Calculated results with some random noise added

[approximate HSE06] c-Si, P_Si-Zn_Si complex: binding energy with pair and constituents neutral = 1.76 eV
[approximate r2SCAN] GeO2 (P3121), Pt interstitial [+2], α-quartz: migration enthalpy (along [0 0 1]) = 1 eV
[approximate HSE06] monoclinic HfO2, Ti_Hf substitution beside fluorine on the oxygen site: ε(+1/0) referenced to the valence band edge = 3.58 eV
[approximate HSE06] wurtzite GaN, single N interstitial adjacent to In occupying one Ga site: pair binding energy for a Fermi level at the valence band's top = -0.07 eV
[approximate HSE06] wurtzite ZnO (P63mc), Mg_Zn-S_O complex (remark: the host may rearrange around S_O(+2)): binding energy of the complex formed via Mg_Zn(0) + S_O(+2) → Mg_Zn–S_O(+2) = -0.27 eV
[approximate HSE06] HfSiO4 (I41/amd), substitutional Si on the Hf site adjacent to P on the Si sublattice: pair binding energy for a Fermi level at mid-gap = 0.68 eV
[approximate HSE06] bulk hexagonal BN, single Si atom replacing B immediately neighbouring Mg substituting for B: neutral complex dissociation energy = 3.51 eV
[approximate HSE06] β-Si3N4, substitutional O on the N site and the N monovacancy on neighbouring sites (remark: O_N–v_N(-2) has rearranged away from the named sites; the host may rearrange around O_N–v_N(-3)): transition level below conduction band (-2/-3) = 1.3 eV
[approximate HSE06] orthorhombic Si2N2O, complex of a C_N substitution and the nitrogen vacancy (remark: C_N–v_N can rearrange into a lower defect; v_N(0) can rearrange into a lower defect; v_N can rearrange into a lower defect): binding energy for C_N(-1) + v_N(0) → C_N–v_N(-1) = 0.56 eV
[approximate HSE06] α-Al2O3 (R-3c), F on O's site next to a vacancy of O: binding energy at E_F = the valence band's top = -0.48 eV
[approximate HSE06] bixbyite Y2O3, Zr on Y's site next to interstitial O: binding energy (positive if they attract) (Zr_Y(+1) + O_i(-2) → Zr_Y–O_i(-1)) = 1 eV
[approximate HSE06] zinc-blende ZnTe, V_Te-V_Te complex (remark: v_Te–v_Te can rearrange into a lower defect; v_Te can rearrange into a lower defect): fixed-charge binding energy for v_Te(0) + v_Te(+2) → v_Te–v_Te(+2) = 0.59 eV